Machine-learning estimates, not calculations

Crystal; Functional; Remark; Work of separation [J/m²]
Ru(10-10)/NbRh3(100); surrogate r²SCAN+rVV10; -; 5.81
La2O2Se(0001)/Ba2PbO4(112); surrogate r²SCAN+rVV10; -; 1.15
Pb3O4(100)/Rb2PtCl6(100); surrogate r²SCAN+rVV10; -; 0.21
Pm-3m NiAl(110) on Fd-3m LiZn(110); surrogate r²SCAN+rVV10; -; 2.38
YPd3(111)/BaAg5(0001); surrogate r²SCAN+rVV10; -; 2.5
Pd4S(100)/Fe4N(100); surrogate r²SCAN+rVV10; -; 4.41
Ta5N6(0001)/Ru(0001); surrogate r²SCAN+rVV10; -; 2.82
WSi2(001) with an Ir(001) overlayer; surrogate r²SCAN+rVV10; this method has passed no lab check, and failed one on pairs that react; 5.39
Ti8Se3(001)/FeNi(001); surrogate r²SCAN+rVV10; -; 3.42
NbC(001) with a Pd(111) overlayer; surrogate r²SCAN+rVV10; this method has passed no lab check, and failed one on pairs that react; 3.18
Cu2CdGeTe4(001)/ZnCl2(010); surrogate r²SCAN+rVV10; -; 0.53
Ti(0001)/NiB(111); surrogate r²SCAN+rVV10; -; 4.97
YB2(11-20)/InSb(110); surrogate r²SCAN+rVV10; this method failed a lab check: work of separation; 1.52
PdCoO2(01-12)/Cu2ZnSiS4(010); surrogate r²SCAN+rVV10; this method failed a lab check: work of separation; 0.97
Pt3Te4(0001)/NaHoS2(0001); surrogate r²SCAN+rVV10; this method failed a lab check: work of separation; 0.36
hexagonal MoTe2(0001)/SiC(100) [F-43m]; surrogate r²SCAN+rVV10; -; 1.35